{"formula": "Ta2B on Si(001), with segregated S", "xc": "ML-r2SCAN with HSE06 band edges", "remark": "this method failed a lab check", "n-type SBH [eV]": 0.34}
{"formula": "La2SiO4(CN2)", "sg": "No. 2", "xc": "ML-r2SCAN", "optical permittivity ε_opt": 3.80}